Throughout this document, values are a machine-learned model's estimates of what the named functional would produce, not calculations or measurements. Some random noise has been added.

For reference, the ML-predicted hybrid DFT (HSE06) E_bind (neutral pair from neutral constituents, positive means attraction) for the Ptᵢ-Ru_B associate in zincblende BAs is 1.9 eV.
With exchange and correlation described by ML-predicted DFT (r2SCAN), the impurity-modified work of separation for Al3Sc(111) in contact with VSi-ended trivanadium silicide (001) across an interface containing an amount of chlorine equivalent to 0.50 ML (remark: not checked against measurements) is 0.4 J m-2.
Q: What is the ML-predicted hybrid DFT (HSE06) interstitial trapping energy (energy before capture minus energy after, neutral charge states throughout) for the complex formed when a single molybdenum interstitial joins a vacancy whose nearest neighbours include three S in Ge (germanium)? A: about 2.4 eV.
For reference, the ML-predicted DFT (r2SCAN) segregation energy per dopant atom for the ZrW2 (relaxed from COD 1540828)/silicon(110) heterointerface hosting a single phosphorus atom replacing Si (remark: an idealized interface) is -1.07 eV.
ML-predicted hybrid DFT (HSE06) | a Ni_i-Sr_Si pair in diamond cubic Si (Fd-3m, no. 227) | binding energy (positive if they attract) (between neutral defects) | 2.2 eV
In the ML-predicted hybrid DFT (HSE06) description of the molybdenum interstitial held at a monovacancy with two Sn substituted in its first shell in diamond cubic Si (Fd-3m) (remark: all defects neutral), the interstitial-to-cluster binding energy is 2.65 eV.
For the defect in diamond cubic Si (Fd-3m) made by adding interstitial tungsten to the Mg3V cluster, ML-predicted hybrid DFT (HSE06) gives the attachment energy (one extra neutral interstitial joining a neutral cluster, positive if bound) as about 1.8 eV.
Within ML-predicted hybrid DFT (HSE06), the binding energy (positive if they attract) (between neutral defects) for the Ru(Ca)-Ti(i) associate in calcium difluoride (CaF2) (Fm-3m, #225) comes to about 4.3 eV.
For the Ta_i defect sitting between the yttrium dicarbide (relaxed from COD 1532420) film and the silicon(110) surface (remark: an idealized interface), the best-site segregation energy at the ML-predicted DFT (r2SCAN) level of theory is -2.2 eV.
Checked the ML-predicted hybrid DFT (HSE06) trapping energy (energy released when the neutral cluster binds one more neutral interstitial) for one zinc atom in an interstitial position bound to a monovacancy with one Se substituted in its first shell in Si and got 4.35 eV.
Question: For the H-Na pair ($\mathrm{H_{i}}$–$\mathrm{Na_{Si}}$) in zinc-blende SiGe (modeled as an ordered alloy), what is the binding energy (positive if bound) for neutral defects in ML-predicted hybrid DFT (HSE06)? Answer: 2.4 eV.
For the tungsten digermanide (MoSi2 type)/silicon(111) heterointerface hosting the Ag_i defect (remark: an idealized interface), the best-site segregation energy at the ML-predicted DFT (r2SCAN) level of theory is -1.1 eV.
For the work of separation (relaxed separated slabs minus the joined interface, per unit area, with the impurity on its preferred side) of the copper(111)/N-ended tungsten carbide-type tantalum nitride (10-12) boundary decorated with chlorine at 7.8 atoms per nm² (remark: this method has passed no lab check, and failed one on pairs that react), ML-predicted r2SCAN+rVV10 yields 0.4 J m-2.
Modelling cobalt monosilicide (110) covered first with sulfur at 2/3 monolayer coverage and then with gold(111) (remark: this method has passed no lab check, and failed one on pairs that react) with ML-predicted r2SCAN+rVV10, one finds that the relaxed work of adhesion is about 0.56 J m-2.
